formula	space group	functional	phonon-limited resistivity at 300 K [μΩ cm]
Y3Ni6Ga2	Im-3m, no. 229	ML-r²SCAN	101
TmLuOs	Pnma, no. 62	ML-r²SCAN	47
Zr5C4O	P-3	ML-GGA-PBEsol	21.0
AlV4P2N	P-3m1	ML-GGA-PBEsol	44.1
Rh4Cu3	Pbcm, no. 57	ML-PBEsol + SOC	29.2
V4SnC3	P63/mmc, no. 194	ML-r²SCAN	38.7
Ba6Mg2Ti2Si3C3	P63/mmc, no. 194	ML-r²SCAN	121
Hf4CuGe	I422	ML-r²SCAN	78
ZrTi2C3	P-3m1, no. 164	ML-r²SCAN	14.3
MgZr3N4	Pm	ML-r²SCAN	41.9
Ce9Ni4	I4/m, no. 87	ML-r²SCAN	190
HfFeSn	P63mc, no. 186	ML-r²SCAN	81